Rough figures, taken from calculations and perturbed at random

compound & space group & system & functional & result \\
\hline
wurtzite GaN & - & Al_Ga-V_N pair & approximate HSE06 & +1/0 level relative to the VBM 3.32 eV \\
monoclinic HfO2 & P21/c & Lu substituting for Hf & approximate HSE06 & 0/-1 level, VBM-referenced 0.74 eV \\
β-Ga2O3 & C2/m & H atom at an interstitial site paired with an O_i interstitial & approximate HSE06 & binding energy associated with H_i(+1) + O_i(0) → H_i–O_i(+1) 0.39 eV \\